Values estimated by a neural network for known or invented materials:

When Ca solute in hcp Co at 700 K is calculated with ML-r²SCAN, the free energy of solute segregation to grain boundaries is -1.35 eV.
We ran ML-r²SCAN on beryllium in platinum at 700 K and found that its free energy of solute segregation to grain boundaries is -0.38 eV.
When bismuth in platinum at 500 K is calculated with ML-r²SCAN, the free energy of solute segregation to grain boundaries is -0.73 eV.
We ran ML-r²SCAN on carbon in molybdenum at 850 K and found that its free energy of solute segregation to grain boundaries is -2.20 eV.
We ran ML-r²SCAN on iron in platinum at 400 K and found that its free energy of solute segregation to grain boundaries is 0.06 eV.
We ran ML-r²SCAN on Ge solute in hcp Co at 400 K and found that its free energy of solute segregation to grain boundaries is -0.30 eV.
When rhodium in titanium at 450 K is calculated with ML-r²SCAN, the free energy of solute segregation to grain boundaries is -0.51 eV.
When lithium in cobalt at 400 K is calculated with ML-r²SCAN, the free energy of solute segregation to grain boundaries is -0.28 eV.
When rhenium in aluminum at 500 K is calculated with ML-r²SCAN, the free energy of solute segregation to grain boundaries is -0.30 eV.
When antimony in copper at 850 K is calculated with ML-r²SCAN, the free energy of solute segregation to grain boundaries is -0.71 eV.
We ran ML-r²SCAN on scandium in aluminum at 500 K and found that its free energy of solute segregation to grain boundaries is -0.38 eV.
When fluorine in silver at 800 K is calculated with ML-r²SCAN, the free energy of solute segregation to grain boundaries is -0.59 eV.